# Neural-network predictions for real and hypothetical materials (not calculations)

Pb2CaO3 (Pnma, orthorhombic) by ML-r²SCAN and r²SCAN+rVV10 => ionic permittivity 7.8
La2Hf2O7(110) covered by trigonal GeO2(10-10) by ML-r²SCAN+rVV10 => interface dipole 2.33 eV
RuReFe3Ti5Zr18 (Imm2, orthorhombic) by ML-r²SCAN => largest spin moment within a sphere 1.90 μB
C9H12P2O (P21, monoclinic) by ML-r²SCAN+SOC => r2SCAN gap with the coupling 3.36 eV
NbPtFeO6 (P-31c, trigonal) by ML-r²SCAN+U => hole density of states mass 5.7 m_e
AgIn2NaBa2F12 (P21, monoclinic) by ML-r²SCAN => elastic constant (C12) 42 GPa
GaRuBa2N (P3m1, trigonal) by ML-r²SCAN => absorption of a small sphere in water (400 to 700 nm) 27.3 μm²/μm³
Sr4BiO(PO4)3 (P21/m) by ML-r²SCAN shifted to the HSE06 gap+SOC => direct absorption at 589 nm 0.0 per μm
Mg5As2 (C2/c) by ML-r²SCAN => interband ε2 (1.5 eV) 21.4
ZrPd6Mg (P4/mmm) by ML-r²SCAN => permittivity at 633 nm (ε1) 13.7
SbS2 (P21, monoclinic) by ML-r²SCAN+rVV10 and r²SCAN => total infrared intensity 1362 km/mol
LaSn2BaAs (I4mm, tetragonal) by ML-r²SCAN (remark: probably metallic, and in good metals electrons carry most of the heat) => minimum lattice thermal conductivity 0.387 W/(m K)
(10-1)-oriented Nb7Zn16SbN24 surface (Pm, monoclinic), from the bulk band edges by ML-r²SCAN => electron affinity 3.00 eV
MoIr3 on GaSb(001) by ML-r²SCAN with HSE06 band edges (remark: this method failed a lab check) => hole barrier 0.13 eV
Ba3RhAs3 (Pnma) by ML-r²SCAN => interband ε2 (3 eV) 7.34
Rh2LaSi2 (I4/mmm, tetragonal) by ML-r²SCAN => least unscreened plasma energy over polarisations 3.43 eV